Learned estimates of DFT results for real and hypothetical materials (not simulated directly)

MnCrHfO7 [P-3], Li on Hf's site | ML-DD-RSH-CAM (remark: further charges may be stable) | (0/−) defect level above the top of the valence band 2.20 eV
Sr2ZnPdO5 [Cmc2_1], Cu interstitial (Cu(i)) | ML-HSE (remark: further charges may be stable) | (0/−) defect level above the top of the valence band 1.93 eV
CdZnTe2 [P-4m2], Li atom occupying a Cd lattice site (Li(Cd)) | ML-r²SCAN+rVV10 with HSE06 band edges (remark: further charges may be stable) | (0/−) defect level above the top of the valence band 0.04 eV
Rb2Ba2O3 [R-3m], N atom occupying an O lattice site (N(O)) | ML-HSE (remark: further charges may be stable) | (0/−) defect level above the top of the valence band 2.32 eV
Ga3O3(PO4) [R3m], Co on Ga's site | ML-r²SCAN with HSE06 band edges (remark: further charges may be stable) | (0/−) defect level above the top of the valence band 3.41 eV
copper aluminium diselenide (CuAlSe2) [I-42d], missing Se atom (V(Se)) | ML-HSE (remark: further charges may be stable) | (0/−) defect level above the top of the valence band 1.60 eV
Cd2Sn2SbAs3 [C2], missing Sb atom (V(Sb)) | ML-HSE (remark: further charges may be stable) | (0/−) defect level above the top of the valence band 0.16 eV
Rh2Ge3Se3 [R-3], N atom occupying a Se lattice site (N(Se)) | ML-HSE (remark: further charges may be stable) | (0/−) defect level above the top of the valence band 0.03 eV
clinopyroxene CaMgGe2O6, Si atom occupying an O lattice site (Si(O)) | ML-HSE (remark: further charges may be stable) | (0/−) defect level above the top of the valence band 3.75 eV
CaAg2S2 [P-3m1], antisite S on the Ag sublattice (S(Ag)) | ML-r²SCAN+rVV10 with HSE06 band edges (remark: further charges may be stable) | (0/−) defect level above the top of the valence band 0.76 eV
triclinic magnesium pyroborate, N atom occupying an O lattice site (N(O)) | ML-HSE (remark: further charges may be stable) | (0/−) defect level above the top of the valence band 2.63 eV
LiYTe2 [R-3m], Al atom occupying an Y lattice site (Al(Y)) | ML-HSE (remark: further charges may be stable) | (0/−) defect level above the top of the valence band 1.60 eV
In4As3P [Pmm2], C on As's site | ML-HSE (remark: further charges may be stable) | (0/−) defect level above the top of the valence band 0.03 eV
Li4VNb3O12 [R3], W on Nb's site | ML-HSE (remark: further charges may be stable) | (0/−) defect level above the top of the valence band 3.97 eV
Hg2GaO2N [Cmc2_1], antisite N on the O sublattice (N(O)) | ML-HSE (remark: further charges may be stable) | (0/−) defect level above the top of the valence band 0.85 eV
YSbO4 [P2/c], native Sb interstitial (Sb(i)) | ML-r²SCAN with HSE06 band edges (remark: further charges may be stable) | (0/−) defect level above the top of the valence band 3.89 eV
HoNbO4 [C2/c], interstitial Nb | ML-HSE (remark: further charges may be stable; 4f levels left out) | (0/−) defect level above the top of the valence band 4.33 eV
Sr6La2Bi3Sb3 [C2], Sb vacancy | ML-HSE (remark: further charges may be stable) | (0/−) defect level above the top of the valence band 1.23 eV
Ca3AlN3 [P21/c], C on N's site | ML-HSE (remark: further charges may be stable) | (0/−) defect level above the top of the valence band 1.62 eV
W2SeS3 [Pm], H interstitial (H(i)) | ML-DD-RSH-CAM (remark: further charges may be stable) | (0/−) defect level above the top of the valence band 1.31 eV
Y2Si2O7 [P21/c], Zn on Si's site | ML-r²SCAN with HSE06 band edges (remark: further charges may be stable) | (0/−) defect level above the top of the valence band 1.68 eV
InSb2S4Cl [C2/m], Se atom occupying an In lattice site (Se(In)) | ML-DD-RSH-CAM (remark: further charges may be stable) | (0/−) defect level above the top of the valence band 1.33 eV
MgO3 [Aea2], Cl atom occupying an O lattice site (Cl(O)) | ML-HSE (remark: further charges may be stable) | (0/−) defect level above the top of the valence band 2.03 eV
BaGeTeO6 [P-6c2], Nb atom occupying a Ge lattice site (Nb(Ge)) | ML-DD-RSH-CAM (remark: further charges may be stable) | (0/−) defect level above the top of the valence band 6.02 eV